Within ML-r2SCAN, amorphous Co70Ti25Si5 (remark: a learned potential made the glass; the modulus is about 15% above a fully relaxed glass's) is found to have an elastic modulus (E) of 152 GPa. hexagonal tungsten disulfide (0001) deposited on tetragonal hafnium oxide (001) was studied in ML-r2SCAN+rVV10 (remark: this method failed a lab check), where its work of separation equals 0.32 J m⁻². tetragonal SrMgAu2 (space group P4/mmm) was studied in ML-r2SCAN, where its shear modulus μ equals 22.2 GPa. Ba2Sr2AsPH2 (space group P21) was studied in ML-DD-RSH-CAM with spin-orbit coupling, where its predicted energy gap equals 2.10 eV.